monoclinic TiCO3 (C2/m), evaluated at temperature T = 300 K | ML-r²SCAN+U | lattice contribution to thermal conductivity in the isotopically pure limit 9.5 W/(m·K)
ScP/InAs (100) | ML-r2SCAN meta-GGA | interfacial energy γ 0.63 J/m2